# A fitted model's guesses

We ran ML-DFT-r2SCAN on CeTh3C4 (P4/mmm, #123) and found that its phonon-limited resistivity at 300 K is 76 μΩ cm.
We ran ML-DFT-r2SCAN on HfNbN (P4/nmm, #129) and found that its phonon-limited resistivity at 300 K is 24.3 μΩ cm.
When MgIr2Ga3 (P4/mmm, #123) is calculated with ML-DFT-r2SCAN, the phonon-limited resistivity at 300 K is 18.6 μΩ cm.
We ran ML-DFT-r2SCAN on Sc3SnN (Pm-3m, #221) and found that its phonon-limited resistivity at 300 K is 30.1 μΩ cm.
When Sc6Zr2Ag (P-62m, #189) is calculated with ML-DFT-PBEsol, the phonon-limited resistivity at 300 K is 131 μΩ cm.
When CaSn2Te4 (Cmcm, #63) is calculated with ML-DFT-r2SCAN, the phonon-limited resistivity at 300 K is 141 μΩ cm.
We ran ML-DFT-r2SCAN on TiAsS (Immm) and found that its phonon-limited resistivity at 300 K is 43.8 μΩ cm.
We ran ML-DFT-r2SCAN on GeIr2O6 (Pbcn, #60) and found that its phonon-limited resistivity at 300 K is 53 μΩ cm.
When ScZr2Sb (I-4, #82) is calculated with ML-DFT-r2SCAN, the phonon-limited resistivity at 300 K is 154 μΩ cm.
We ran ML-DFT-PBEsol on La2MgAlN (P4/mmm, #123) and found that its phonon-limited resistivity at 300 K is 53 μΩ cm.
We ran ML-DFT-r2SCAN on Ba2Zn4InSi3 (P-4m2, #115) and found that its phonon-limited resistivity at 300 K is 26.8 μΩ cm.
We ran ML-DFT-r2SCAN on YAgSn (F-43m) and found that its phonon-limited resistivity at 300 K is 42.1 μΩ cm.
When Sr6Ag2In (Immm, #71) is calculated with ML-DFT-r2SCAN, the phonon-limited resistivity at 300 K is 95 μΩ cm.
When Zr17Ga3Bi10O (C2/m, #12) is calculated with ML-DFT-r2SCAN, the phonon-limited resistivity at 300 K is 113 μΩ cm.
When Ba6Mg24InAu (P-62m) is calculated with ML-DFT-r2SCAN, the phonon-limited resistivity at 300 K is 70 μΩ cm.
When DyRu2Sn14 (F-43m, #216) is calculated with ML-DFT-r2SCAN, the phonon-limited resistivity at 300 K is 194 μΩ cm.
We ran ML-DFT-r2SCAN on TiMnFeSi (F-43m, #216) and found that its phonon-limited resistivity at 300 K is 60 μΩ cm.
When Y4Mg6Al6Ag9 (Pmm2, #25) is calculated with ML-DFT-PBEsol, the phonon-limited resistivity at 300 K is 25.8 μΩ cm.
When osmium disilicide (OsSi2) (P63/mmc, #194) is calculated with ML-DFT-r2SCAN, the phonon-limited resistivity at 300 K is 34.2 μΩ cm.
When Fe6BeB2 (I4/mcm, #140) is calculated with ML-DFT-PBEsol, the phonon-limited resistivity at 300 K is 28.0 μΩ cm.
When Cu3H4Au (Pnma, #62) is calculated with ML-DFT-r2SCAN, the phonon-limited resistivity at 300 K is 13.8 μΩ cm.
When Ta4Ge (Pnnm, #58) is calculated with ML-DFT-r2SCAN, the phonon-limited resistivity at 300 K is 118 μΩ cm.
We ran ML-DFT-PBEsol on Ga3InN2 (P63/mmc) and found that its phonon-limited resistivity at 300 K is 16.2 μΩ cm.
We ran ML-PBEsol + SOC on MgSn (Cmcm, #63) and found that its phonon-limited resistivity at 300 K is 21.0 μΩ cm.